compound, space group, case, functional, result
orthorhombic Al2SbNO8, Pmn21, -, ML-DFT (r2SCAN), bulk modulus B_0 185 GPa
tetragonal Ba3In2O4S2, I4/mmm, "S/Ba site exchange, charge: 0", ML-r2SCAN+U, close anti-site pair energy 5.7 eV